Estimated by a model fitted to DFT

estimated r2SCAN+rVV10 predicts that Fm-3m Cs2ZrCl6(110) on Pnma Sr3GeO(100) has a work of separation of 0.49 J/m².
estimated r2SCAN+rVV10 gives BP (110) on a SnS (100) substrate a work of separation of 0.45 J/m².
estimated r2SCAN+rVV10 predicts that NbIr (101) on a PtSi (100) substrate has a work of separation of 3.84 J/m².
estimated r2SCAN+rVV10 gives I4/mmm SnF4(001) on R-3m AgInO2(01-12) a work of separation of 0.38 J/m².
estimated r2SCAN+rVV10 gives Ti6O (0001) on a CoPt (101) substrate a work of separation of 5.3 J/m².
estimated r2SCAN+rVV10 predicts that P6222 NbSi2(10-10) on I41/amd YSi2(001) has a work of separation of 2.6 J/m².
estimated r2SCAN+rVV10 predicts that Sn (110) on a TiTe2 (0001) substrate has a work of separation of 0.53 J/m².
estimated r2SCAN+rVV10 predicts that P63/mmc Ti(10-11) on P63/mmc Lu(0001) has a work of separation of 3.22 J/m².
estimated r2SCAN+rVV10 gives P4/mbm Mo3B2(201) on Im-3m Cs(110) a work of separation of 1.01 J/m².
estimated r2SCAN+rVV10 predicts that Pm-3m ThRh3(100) on Fm-3m Pb(100) has a work of separation of 2.87 J/m².
estimated r2SCAN+rVV10 gives CoAl (110) on a CuAl (10-1) substrate a work of separation of 3.34 J/m².
estimated r2SCAN+rVV10 predicts that Nb3Au (111) on a DyH2 (111) substrate has a work of separation of 2.51 J/m².
estimated r2SCAN+rVV10 gives YVO4 (110) with a Zn (0001) overlayer (remark: this method failed a lab check: a work of adhesion's change between two substrates) a work of separation of 0.43 J/m².
estimated r2SCAN+rVV10 gives YPt3 (110) on a hexagonal GaN (11-20) substrate (remark: this method failed a lab check: work of separation) a work of separation of 2.58 J/m².
estimated r2SCAN+rVV10 predicts that Zn(0001) on HfSiO4(100) (zircon structure) (remark: this method failed a lab check: a work of adhesion's change between two substrates) has a work of separation of 0.54 J/m².
estimated r2SCAN+rVV10 gives Pm-3m LaCd(100) on R3c BiFeO3(11-20) (remark: this method failed a lab check: work of separation) a work of separation of 4.19 J/m².